This document contains no calculations or measurements, only machine-learned estimates of what each named method would give. Some random noise has been added.

Q: What is the surrogate r2SCAN segregation energy (best interface site versus semiconductor bulk, negative values favour pile-up) for a single Nb interstitial at an interface site in the Rh/SiGe(001) stack (remark: an idealized interface)? A: -3.3 eV.
Within surrogate r2SCAN, the segregation energy (final minus initial energy as the dopant leaves the semiconductor interior for the best interface site) for Co on SiGe(110) with an interstitial Zn atom at the interface (remark: an idealized interface) comes to about -2.77 eV.
Estimated segregation energy per atom (most stable interface position minus a position inside the semiconductor) for a single S atom replacing Si at an interface site in the ScGe/Si(001) stack (remark: an idealized interface) (surrogate r2SCAN): about -4.20 eV.
Next is the Tl/Si(001) interface with an interstitial Co atom (remark: an idealized interface), where surrogate r2SCAN puts the segregation energy per dopant atom at -0.6 eV.
Q: What is the surrogate r2SCAN interface segregation energy (referenced to the dopant inside the semiconductor, negative if the best interface site attracts it) for the Ag interstitial at the SiGe(001) face beneath a layer of Pb (remark: an idealized interface)? A: -2.6 eV.
Turning to an interface between VN (rock salt) and Si(110) containing the Sc interstitial (remark: an idealized interface), the surrogate r2SCAN segregation energy per atom (most stable interface position minus a position inside the semiconductor) amounts to -1.1 eV.
In the case of the CoSi2/Si(110) interface with a substitutional C atom (remark: an idealized interface), the minimum segregation energy (interface minus semiconductor interior, at the most favourable site) from surrogate r2SCAN is -0.3 eV.
